A fitted model's guesses for materials that may not exist:

Formula & Space group & Case & Theory & VBM depth below vacuum [eV] \\
\hline
(10-14) KIrF6 surface & R-3 & from the bulk band edges & ML-DFT-r2SCAN & 7.5 \\
(111) cubic double perovskite Sr2AlNbO6 surface & - & from the bulk band edges & ML-DFT-HSE06 & 5.3 \\
(210) LiCdWF8 surface & I-4 & from the bulk band edges & ML-r²SCAN+U & 7.1 \\
C5H9NOS & P21/c & (011) surface, from the bulk band edges & ML-DFT-r2SCAN & 5.4 \\
(0001) Mn3TeO6 surface & R-3 & from the bulk band edges & ML-DFT-r2SCAN & 4.6 \\
RbNiI3 & P63/mmc & (11-20) surface, from the bulk band edges & ML-r²SCAN+U+rVV10 & 5.9 \\
(331) RaCl2 surface & Fm-3m & from the bulk band edges & ML-r²SCAN+rVV10 & 7.0 \\
Ba4GeSe5 & I4 & (100) surface, from the bulk band edges & ML-r²SCAN+rVV10 & 4.5 \\
(0001) MnPO3 surface & R-3 & from the bulk band edges & ML-DFT-HSE06 & 5.7 \\
(100) Rb2MoO3Se surface & C2/m & from the bulk band edges & ML-DFT-HSE06 & 4.8 \\
(001) scheelite-type GdVO4 surface & - & from the bulk band edges & ML-DFT-HSE06 & 8.4 \\
Cs6W2O9 & R3m & (11-20) surface, from the bulk band edges & ML-DFT-r2SCAN & 3.5 \\
Mg2WO5 & C2/c & (100) surface, from the bulk band edges & ML-DFT-r2SCAN & 6.6 \\
(10-14) ScCrF6 surface & R-3 & from the bulk band edges & ML-DFT-HSE06 & 10.1 \\
(10-14) Bi2Te2S surface & R-3m & from the bulk band edges & ML-DFT-HSE06 & 5.1 \\
Sr6InN5 & P63/mcm & (10-11) surface, from the bulk band edges & ML-DFT-HSE06 & 2.9 \\